Within ML-DFT (r2SCAN), LaMgAuSe2 (P3m1) is found to have a largest clamped film e31f of 0.6 C/m².